{"compound": "SrY2Te4", "space_group": "Cmcm", "method": "ML-HSE06", "predicted band gap [eV]": 1.09}
{"compound": "Fe2O11Ti4", "space_group": "C2/c", "method": "ML-HSE06", "predicted band gap [eV]": 3.51}
{"compound": "F6LiNaSn2", "space_group": "R3", "method": "ML-HSE06", "predicted band gap [eV]": 4.96}
{"compound": "Sr2RhIr3Sn4", "space_group": "P-4m2", "method": "ML-HSE06", "predicted band gap [eV]": 0.00}
{"compound": "IrO32Sn23Sr8", "space_group": "I-4m2", "method": "ML-HSE06", "predicted band gap [eV]": 1.30}
{"compound": "AlI6LiNi", "space_group": "R3", "method": "ML-G0W0 with spin-orbit coupling", "predicted band gap [eV]": 2.88}
{"compound": "Ca4Ti4O11", "space_group": "P1", "method": "ML-HSE06", "predicted band gap [eV]": 1.05}
{"compound": "MoN8Na12W", "space_group": "P4_2/nmc", "method": "ML-HSE06", "predicted band gap [eV]": 2.44}
{"compound": "Al4Fe3Mn9O20", "space_group": "Pm", "method": "ML-HSE06", "predicted band gap [eV]": 1.95}
{"compound": "STe", "space_group": "Fddd", "method": "ML-HSE06", "predicted band gap [eV]": 0.91}
{"compound": "C13H11BrO2S", "space_group": "P-1", "method": "ML-HSE06 with spin-orbit coupling", "predicted band gap [eV]": 4.00}
{"compound": "CsRb4Zn2AgF12", "space_group": "C2", "method": "ML-HSE06", "predicted band gap [eV]": 1.86}
{"compound": "Al3Ga3LiLuS4Te4", "space_group": "P2_1/c", "method": "ML-HSE06", "predicted band gap [eV]": 1.89}
{"compound": "AsS3Tm4", "space_group": "Cmmm", "method": "ML-HSE06", "remark": "4f levels left out", "predicted band gap [eV]": 0.00}
{"compound": "Ga4Ge3Ir6La6Sr2", "space_group": "P6/mmm", "method": "ML-HSE06", "predicted band gap [eV]": 0.00}
{"compound": "H6Ir2Li4PSc", "space_group": "F-43m", "method": "ML-HSE06", "predicted band gap [eV]": 1.08}